Estimated by a model fitted to DFT

| Formula | Symmetry | Case | Method | Remark | Transition level ε(2-/3-) measured from the VBM [eV] |
|---|---|---|---|---|---|
| zinc-blende AlAs | F-43m | vacancy-nitrogen pair (V_Al–N_i) | surrogate DFT-HSE06 | shallow levels aren't counted | 2.04 |